# A fitted model's guesses for materials that may not exist

ML-r²SCAN gives tantalum molybdenum boride (TaMo2B6) (P6/mmm) an electronic density of states N(EF) with SO coupling of 0.347 per eV per atom.
ML-r²SCAN gives BeAl4As4S (R3m) an optical refractive index of 2.74.
ML-r2SCAN+rVV10 with HSE06 band edges gives a rhombohedral RbHoS2 (0001)/hexagonal CaIn2P2 (0001) stack, lattice match 2 (remark: 4f levels left out) a conduction band offset of RbHoS2 with respect to CaIn2P2 of 2.26 eV.
ML-r2SCAN+rVV10 predicts that I4/m Hf5Te4(100) on I-43d Sc4C3(100) has an interface dipole potential of 1.10 eV.